compound; space group; case; theory; remark; result
ZnB2Se4; Cc, No. 9; boron-site vacancy, in the growth that favours it most; ML-r2SCAN+rVV10 with HSE06 band edges; further charges may be stable; defect formation enthalpy with the Fermi energy at midgap 0.64 eV
Au2O3; Fdd2; F on O's site; ML-r2SCAN with HSE06 band edges; further charges may be stable; trap level E_t − E_v (0/+1) 1.57 eV
Mo3BN5; P63/mmc, No. 194; -; ML-DFT-r2SCAN; -; compression modulus 291 GPa
Zr2HfC3 (0001); P-3m1, No. 164; -; an ML model of the study of adsorption in HSE06 (starting from r2SCAN's structures); -; ΔE_H* (HSE06) -1.19 eV